These calculated values have been blurred a little, so none is exact

F on O's site next to F on O's site in InGaZnO4 [P2/m] (an ordered alloy) was studied in approximate HSE06, where its binding energy (positive if they attract) (F_O(+1) + F_O(+1) → F_O–F_O(+2)) equals -0.64 eV.
Within approximate HSE06, substitutional Sr on the Hf site paired with Y occupying one Hf site at nearest-neighbour distance in Hf0.5Zr0.5O2 in hafnia's polar orthorhombic form, with Hf and Zr in alternate (001) planes (remark: the host may rearrange around Sr_Hf–Y_Hf(+1); the host may rearrange around Sr_Hf(+1)) is found to have a binding energy for Sr_Hf(+1) + Y_Hf(0) → Sr_Hf–Y_Hf(+1) of 0.17 eV.